the Ta$_{3}$V–amorphous HfSiO$_{4}$ interface was studied in ML-r²SCAN (remark: a learned potential made the glass), where its unrelaxed work of separation equals 2.4 J/m².

the largely disordered Pb$_{3}$Pt–amorphous ZrO$_{2}$ interface was studied in ML-r²SCAN (remark: a learned potential made the glass), where its unrelaxed work of separation equals 0.3 J/m².

Within ML-r²SCAN, the PdTa–amorphous Al$_{2}$O$_{3}$ interface (remark: a learned potential made the glass) is found to have a unrelaxed work of separation of 1.8 J/m².

Within ML-r²SCAN, the Os$_{3}$Mo–amorphous Al$_{2}$O$_{3}$ interface (remark: a learned potential made the glass) is found to have a unrelaxed work of separation of 2.0 J/m².

Within ML-r²SCAN, RuW on amorphous HfO2 (remark: a learned potential made the glass) is found to have a unrelaxed work of separation of 2.5 J/m².

Within ML-r²SCAN, Hf3Al on amorphous HfSiO4 with 7 O/nm² between them (remark: a learned potential made the glass) is found to have a unrelaxed work of separation of 2.1 J/m².

Within ML-r²SCAN, Pd3Sc on amorphous ZrO2 (remark: a learned potential made the glass) is found to have a unrelaxed work of separation of 2.4 J/m².

Within ML-r²SCAN, the crystalline TaLuN$_{2}$–amorphous HfSiO$_{4}$ interface, with 7 interfacial O atoms per nm² (remark: a learned potential made the glass) is found to have a unrelaxed work of separation of 3.4 J/m².

the Pt$_{3}$Mg–amorphous HfO$_{2}$ interface, with 7 interfacial O atoms per nm² was studied in ML-r²SCAN (remark: a learned potential made the glass), where its unrelaxed work of separation equals 3.4 J/m².

the largely disordered Zr$_{3}$Ni–amorphous Al$_{2}$O$_{3}$ interface, with 2 interfacial O atoms per nm² was studied in ML-r²SCAN (remark: a learned potential made the glass), where its unrelaxed work of separation equals 3.6 J/m².

Within ML-r²SCAN, Ga3Hf on amorphous ZrO2 (remark: a learned potential made the glass) is found to have a unrelaxed work of separation of 1.3 J/m².

the Ti$_{3}$Sr–amorphous HfO$_{2}$ interface, with 2 interfacial O atoms per nm² was studied in ML-r²SCAN (remark: a learned potential made the glass), where its unrelaxed work of separation equals 3.2 J/m².

the Cr$_{3}$Ag–amorphous HfO$_{2}$ interface was studied in ML-r²SCAN (remark: a learned potential made the glass), where its unrelaxed work of separation equals 1.2 J/m².

the crystalline TaNbN$_{2}$–amorphous Al$_{2}$O$_{3}$ interface was studied in ML-r²SCAN (remark: a learned potential made the glass), where its unrelaxed work of separation equals 1.0 J/m².

largely disordered AuBa on amorphous ZrO2 with 4.5 O/nm² between them was studied in ML-r²SCAN (remark: a learned potential made the glass), where its unrelaxed work of separation equals 2.9 J/m².

the Be$_{3}$Ti–amorphous SiO$_{2}$ interface was studied in ML-r²SCAN (remark: a learned potential made the glass), where its unrelaxed work of separation equals 2.5 J/m².